Values estimated by a neural network for possibly hypothetical materials (not simulated directly):

| crystal | symmetry | case | method | remark | result |
|---|---|---|---|---|---|
| TbAlGa2O6 | R3, No. 146 | - | ML-r2SCAN, quasi-harmonic to first order | - | average linear CTE at 300 K (r2SCAN) 7.3 ×10⁻⁶ K⁻¹ |
| amorphous Te70Pb15Ba15 oxide | - | - | ML-r2SCAN | a learned potential made the glass | εs 19.5 |
| Ca3GeF2 (110) surface | Cmcm, No. 63 | - | ML-r2SCAN | - | ionization energy 2.69 eV |
| IrRu3B (111) surface | Pm-3m, No. 221 | - | ML-r2SCAN+rVV10 | - | workfunction 5.36 eV |
| GaTe monolayer in contact with ZrSiSe | - | - | ML-r2SCAN+rVV10 | - | unrelaxed interfacial cleavage energy 0.28 J m⁻² |
| Ti8Al3Cr2Ga2Si8 | P2_1/m, No. 11 | - | ML-r2SCAN | - | ωp 1.93 eV |
| La2ZnSnGe | P321, No. 150 | - | ML-r2SCAN | - | K0 60 GPa |
| Sr2GeOsO6 | Fm-3m, No. 225 | - | ML-HSE06 | - | estimated VBM–CBM gap 0.92 eV |
| CdAlSbS | R3m, No. 160 | H-for-S substitution, in the growth that favours it most | ML-r2SCAN+rVV10 with HSE06 band edges | further charges may be stable | midgap formation energy 1.70 eV |
| amorphous ZrxSi1−xO2 (x = 0.6)/InAlAs2 heterojunction | - | - | ML-r2SCAN with hybrid band edges | a learned potential made the glass; this method failed a lab check | electron barrier from the semiconductor into the insulator 1.88 eV |
| Fm-3m YSe(100) on P-3m1 SnS2(0001) | - | - | ML-r2SCAN+rVV10 | this method failed a lab check | work of separation W_sep 1.85 J m⁻² |
| BN | P63/mmc | Ru on N's site | ML-r2SCAN | further charges may be stable | (−/0) CTL above the VBM 3.31 eV |
| monolayer SnO on Al(110) | - | - | ML-r2SCAN+rVV10 with HSE06 band edges | this method failed a lab check | barrier height ΦBn 1.63 eV |
| Ba3PbSn4O12 | P4mm | - | ML-r2SCAN | - | shear modulus μ 93 GPa |
| W4Ni2N | Fd-3m | - | ML-r2SCAN | - | estimated VBM–CBM gap 0.00 eV |
| BaNdAgSe3 | P3m1, No. 156 | - | ML-r2SCAN and r2SCAN+rVV10 | - | high-frequency dielectric constant 6.73 |